Learned estimates of DFT results for known or invented materials (not first-principles results)

ML-DFT (r2SCAN) gives LiTcO4 (space group P2_1/c) an average linear thermal expansion coefficient at 300 K of 27 ppm/°C.
ML-DFT (r2SCAN) gives Mg9Ti3S16 (space group R3) an average linear thermal expansion coefficient at 300 K of 13 ppm/°C.
ML-r²SCAN, quasi-harmonic to first order predicts that FeNi6As (space group P4/mmm) has an α_V/3 at 300 K (r2SCAN) of 12 ppm/°C.
ML-r²SCAN, quasi-harmonic to first order gives ordered Ba0.5Sr1.5ScTaO6 (space group Pn-3) an α_V/3 at 300 K (r2SCAN) of 8 ppm/°C.
ML-DFT (r2SCAN) predicts that Ti17BiS21 (space group P-6m2) has an average linear thermal expansion coefficient at 300 K of 11 ppm/°C.
ML-r²SCAN, quasi-harmonic to first order gives La2Mg3InAg6 (space group R3m) an α_V/3 at 300 K (r2SCAN) of 18 ppm/°C.
ML-DFT (r2SCAN) predicts that TlSi6 (space group P-3m1) has an average linear thermal expansion coefficient at 300 K of 8 ppm/°C.
ML-r²SCAN, quasi-harmonic to first order gives CaC3O6 (space group C2/m) an α_V/3 at 300 K (r2SCAN) of 13 ppm/°C.